Surrogate-model predictions

Pb(111) in contact with Ni2Si(100); surrogate r2SCAN+rVV10 (remark: this method has passed no lab check, and failed one on pairs that react); work of separation W_sep: 1.85 J m-2
Ra(110) (Im-3m)/WC(10-10) (P-6m2) junction; surrogate r2SCAN+rVV10; work of separation W_sep: 2.2 J m-2
Ti5Al2C3(0001) (R-3m)/PtCoO2(01-12) (R-3m) junction; surrogate r2SCAN+rVV10; work of separation W_sep: 5.04 J m-2
MoC(10-10) (P-6m2)/SrTa2O6(100) (Pnma) junction; surrogate r2SCAN+rVV10 (remark: this method failed a lab check: work of separation); work of separation W_sep: 0.77 J m-2
PtSe2(0001) (P-3m1)/Li2CN2(101) (I4/mmm) junction; surrogate r2SCAN+rVV10 (remark: this method failed a lab check: work of separation); work of separation W_sep: 0.31 J m-2
Pm-3m Ti3InN(110) on P4/mmm FePt(101); surrogate r2SCAN+rVV10; work of separation W_sep: 4.11 J m-2
HfRu(100) (Pm-3m)/NiSi(001) (Pnma) junction; surrogate r2SCAN+rVV10; work of separation W_sep: 4.48 J m-2
RuB2(110) (Pmmn)/TiAl3(112) (I4/mmm) junction; surrogate r2SCAN+rVV10; work of separation W_sep: 3.69 J m-2
Pt2B(0001) (P63/mmc)/ZrSi(001) (Cmcm) junction; surrogate r2SCAN+rVV10; work of separation W_sep: 3.71 J m-2
Ta3N5(110) (Cmcm)/BaTiO3(110) (P4mm) junction; surrogate r2SCAN+rVV10; work of separation W_sep: 1.63 J m-2
ScSi(111) (Cmcm)/Mo2N(100) (I41/amd) junction; surrogate r2SCAN+rVV10; work of separation W_sep: 2.67 J m-2
La(001) in contact with Ti-terminated Ti5Si3(10−11); surrogate r2SCAN+rVV10 (remark: this method has passed no lab check, and failed one on pairs that react); work of separation W_sep: 2.56 J m-2